ML estimates for materials that may not exist.

| Formula | Symmetry | System | Functional | Remark | Result |
|---|---|---|---|---|---|
| solid solution of tantalum in aluminum at a temperature of 550 K | - | - | ML-r²SCAN | - | free energy of grain boundary segregation -0.32 eV |
| P63/mmc MoTe2(0001) on F-43m InP(100), fit 2 | - | - | ML-r2SCAN+rVV10 | this method failed a lab check | work of separation 0.36 J m⁻² |
| CsTcHBr6 | P-1 | - | ML-r2SCAN+rVV10 | - | heat of formation -0.84 eV atom⁻¹ |
| NaAlTeS(010) surface | Cc, #9 | from the bulk band edges | ML-r²SCAN | - | ionisation energy 5.70 eV |
| Cd<sub>2</sub>CuO<sub>3</sub> | P-1, #2 | - | ML-r²SCAN | - | predicted bandgap 0.32 eV |
| CsLi<sub>2</sub>B<sub>3</sub>C<sub>3</sub> | Cm, #8 | - | ML-r²SCAN | - | ε<sub>∞</sub> (r2SCAN) 9.0 |
| ScMgAl | P6<sub>3</sub>/mmc, #194 | - | ML-r²SCAN | - | plasma frequency ω<sub>p</sub> 3.45 eV |
| Ni<sub>6</sub>BiB<sub>2</sub>N | P3m1, #156 | - | ML-r²SCAN | - | plasma frequency ω<sub>p</sub> 3.48 eV |
| Ge<sub>2</sub>Ti<sub>6</sub>O<sub>13</sub>(100) surface | P-1, #2 | - | ML-r²SCAN | - | ionisation energy 4.61 eV |
| Al2SiS | I-42d | (102) surface | ML-r2SCAN+rVV10 | - | ionisation energy 5.18 eV |
| YAl<sub>8</sub>Ge<sub>2</sub>Au<sub>4</sub>F | Cmcm, #63 | - | ML-r²SCAN | - | plasma frequency ω<sub>p</sub> 3.82 eV |
| Co/BP(001) Schottky contact | - | - | ML-r²SCAN | - | energy per unit interface area 2.09 J m⁻² |
| MgNi<sub>2</sub>Bi<sub>4</sub> | Cmcm, #63 | Bi–Mg exchange defect, charge: 0 | ML-r2SCAN+rVV10 | - | formation energy of a close antisite pair 1.11 eV |
| BaNiSi2O6 | C2/c | - | ML-r2SCAN+U, with HSE06's ε∞ | - | static relative permittivity 8.7 |
| Y<sub>4</sub>RhSe<sub>2</sub>S(131) surface | Fmmm, #69 | - | ML-r²SCAN | - | work function φ 3.00 eV |
| Ge (germanium) | Fm-3m, #225 | nickel dissolved at low concentration | ML-r²SCAN | - | heat of solution ΔH<sub>sol</sub> from the pure element 0.29 eV |